According to an ML model of a dielectric-dependent hybrid with spin–orbit coupling, the interface of LaGaO3 with Pb0.5Ba0.5HfO3, strained to Ba0.5Ca0.5HfO3 (001) (remark: this method failed a lab check) has a conduction band lineup (Ba0.5Pb0.5HfO3 measured from LaGaO3) of -0.50 eV. According to an ML model of a dielectric-dependent hybrid with spin–orbit coupling, the interface of β-AlGaO3 with β-Ga0.5Al1.5O3, strained to β-Al0.5Ga1.5O3 (−201) (remark: this method failed a lab check) has a conduction band lineup (β-Al1.5Ga0.5O3 measured from β-AlGaO3) of 0.38 eV. At the ML model of a dielectric-dependent hybrid with spin–orbit coupling level, the interface of BaTiO3 with K0.5Ag0.5Ta0.5Nb0.5O3, strained to LSAT (001) (remark: this method failed a lab check) shows a conduction band lineup (K0.5Ag0.5Ta0.5Nb0.5O3 measured from BaTiO3) of -0.23 eV. At the ML model of a dielectric-dependent hybrid with spin–orbit coupling level, the interface of Y0.5La0.5LuO3 with BaSnO3, strained to BaSn0.75Ge0.25O3 (001) (remark: this method failed a lab check) shows a conduction band lineup (BaSnO3 measured from La0.5Y0.5LuO3) of -4.01 eV. According to an ML model of a dielectric-dependent hybrid with spin–orbit coupling, the interface of Ca0.5Ba0.5TiO3 with SrZrO3, strained to KTaO3 (001) (remark: this method failed a lab check) has a conduction band lineup (SrZrO3 measured from Ba0.5Ca0.5TiO3) of 1.86 eV. According to an ML model of a dielectric-dependent hybrid with spin–orbit coupling, the interface of NaSb0.75Nb0.25O3 with Ca0.5Pb0.5Sn0.75Ge0.25O3, strained to K0.5Ag0.5NbO3 (001) (remark: this method failed a lab check) has a conduction band lineup (Ca0.5Pb0.5Sn0.75Ge0.25O3 measured from NaNb0.25Sb0.75O3) of 0.59 eV. At the ML model of a dielectric-dependent hybrid with spin–orbit coupling level, the interface of NaSbO3 with KTaO3, strained to LaGa0.5Y0.5O3 (001) (remark: this method failed a lab check) shows a conduction band lineup (KTaO3 measured from NaSbO3) of 1.36 eV. At the ML model of a dielectric-dependent hybrid with spin–orbit coupling level, the interface of Ca0.5Sr0.5TiO3 with AgTaO3, strained to KTa0.5Sb0.5O3 (001) (remark: this method failed a lab check) shows a conduction band lineup (AgTaO3 measured from Sr0.5Ca0.5TiO3) of 0.03 eV.